crystal; space group; system; theory; κ-weighted median phonon relaxation time [ps]
triclinic CaBi6O4(PO4)4; P-1, no. 2; 300 K; ML-r²SCAN; 5.7
monoclinic IrSbSe; P2_1/c, no. 14; 300 K; ML-r²SCAN+rVV10; 37.3
trigonal MgBe4S5; P3m1, no. 156; 300 K; ML-r²SCAN; 15.7
AgGaCr4Se8; F-43m; at 300 K; ML-r²SCAN; 45